Q: What does ML-r2SCAN give for glassy Te₀.₆Ti₀.₄O₂ (remark: a learned potential made the glass)?
A: The low-frequency dielectric constant is 24.

Task: estimate the ML-r2SCAN+rVV10 result for a cubic Ir(100)/cubic BAs(110) stack, coincidence cell 2 (remark: this method failed a lab check).
Answer: W_sep 3.7 J m⁻²

Task: estimate the ML-r2SCAN result for CaRh₂Zn₉ in I4₁/amd.
Answer: estimated electronic band gap 0.0 eV

Q: What does ML-HSE06+SOC give for the InAs₁₋ₓPₓ (x = 0.6875)/GaSb heterojunction, coherently strained to (001)-oriented InP (remark: this method failed a lab check)?
A: The valence band offset ΔE_v (positive if lower in GaSb) is -1.1 eV.

Task: estimate the ML model of a learned potential result for amorphous Si55Al38Hf7 oxide.
Answer: mass density 2.7 g cm⁻³

Q: What does ML-HSE06 give for Hg₃In₆P₅S₄ in I-4m2?
A: The estimated electronic band gap is 0.0 eV.

Task: estimate the ML-HSE06 result for glassy Al₀.₄₂Mg₀.₃₁Ta₀.₂₇O₁.₆₁₅ (remark: a learned potential made the glass).
Answer: estimated bandgap with tail states 5.1 eV

Q: What does ML-r2SCAN give for the a-SiO₂/a-HfO₂ interface with Mo–Al oxide interlayer (cation ratio 75:25) (remark: a learned potential made the glass; this method failed a lab check; the HfO2 is largely crystalline)?
A: The ΔVt is -0.08 V.

Task: estimate the ML-r2SCAN+rVV10 result for glassy Ta₀.₇₂Sr₀.₂₈O₂.₀₈ (remark: a learned potential made the glass).
Answer: per-atom formation energy -3.2 eV atom⁻¹

Task: estimate the ML-r2SCAN result for the (102) face of CsWZnAs₂ in Pnma.
Answer: E_vac − E_F 3.0 eV

Task: estimate the ML-r2SCAN result for SrSc₃InO₂ in P4/nmm.
Answer: bulk modulus B 66 GPa

Task: estimate the ML-r2SCAN+rVV10 result for MgScInTe₃ in Cmcm.
Answer: shear modulus G 15 GPa

Task: estimate the ML-r2SCAN+rVV10 result for bilayer FeOBr (remark: this method failed a lab check).
Answer: work of separation W_sep 0.23 J m⁻²

Task: estimate the ML-r2SCAN result for the (100) face of Mo₂Al₈Si in C2/m.
Answer: E_ad of S using r²SCAN -2.0 eV

Q: What does ML-r2SCAN+rVV10 with HSE06 band edges give for hexagonal MnTe(10-12) contacted by tetragonal TaP(101) (remark: this method failed a lab check)?
A: The Schottky barrier Φ_n is 0.7 eV.

Task: estimate the ML-r2SCAN+rVV10 result for glassy Hf₀.₈Al₀.₂OxNy (N/(N+O) = 0.2) (remark: a learned potential made the glass).
Answer: mass density 8.8 g cm⁻³